According to ML-r2SCAN+rVV10 with HSE06 band edges, Cmcm YSi(111) on Pmc21 AlInN2(010) [wurtzite (10-10)] (remark: this method failed a lab check) has a φBn of 0.47 eV. At the ML-r2SCAN+rVV10 with HSE06 band edges level, vanadium diboride (10-11) (P6/mmm)/MgO₂H₂(0001) (P-3m1) (remark: this method failed a lab check) shows a φBn of 4.73 eV. According to ML-r2SCAN+rVV10 with HSE06 band edges, Fm-3m VH2(110) on P42/mnm TiO2(110), fit 2 (remark: this method failed a lab check) has a φBn of 0.46 eV. At the ML-r2SCAN+rVV10 with HSE06 band edges level, Fm-3m TiC(100) on Ia-3 Dy2O3(110) (remark: this method failed a lab check; 4f levels left out) shows a φBn of 2.34 eV. At the ML-r2SCAN+rVV10 with HSE06 band edges level, LuIr₂(100) (Fd-3m)/thorium oxysulfide (001) (P4/nmm) (remark: this method failed a lab check) shows a φBn of -0.13 eV. At the ML-r2SCAN+rVV10 with HSE06 band edges level, tungsten diphosphide (010) (Cmc2₁)/barium aluminate (0001) (P6₃22) (remark: this method failed a lab check) shows a φBn of 2.61 eV. According to ML-r2SCAN+rVV10 with HSE06 band edges, P21/m ZrTe3(001) on Pmc21 AlGaN2(010) [wurtzite (10-10)] (remark: this method failed a lab check) has a φBn of 2.80 eV. According to ML-r2SCAN+rVV10 with HSE06 band edges, lutetium monosulfide (100) (Fm-3m)/MgAl₂Se₄(0001) (R-3m) (remark: this method failed a lab check) has a φBn of -0.16 eV. According to ML-r2SCAN+rVV10 with HSE06 band edges, I41md NbAs(001) on Fd-3m CoAl2O4(100) (remark: this method failed a lab check) has a φBn of 2.80 eV. At the ML-r2SCAN+rVV10 with HSE06 band edges level, copper(II) sulfide (0001) (P6₃/mmc)/calcium titanate (100) (Pnma) (remark: this method failed a lab check) shows a φBn of 0.29 eV. According to ML-r2SCAN+rVV10 with HSE06 band edges, nickel diantimonide (010) (Pnnm)/tellurium(10-10) (P3₁21) (remark: this method failed a lab check) has a φBn of 0.36 eV. At the ML-r2SCAN+rVV10 with HSE06 band edges level, Pm-3m YPt3(100) on Pnna SnWO4(010) (remark: this method failed a lab check) shows a φBn of 0.22 eV.